Estimates for ideal, clean interfaces

{"formula": "LaCuO2(01-12) grown on CuPN2(110)", "xc": "ML-predicted r2SCAN+rVV10", "work per unit area to separate the interface into two free surfaces [J m-2]": 1.63}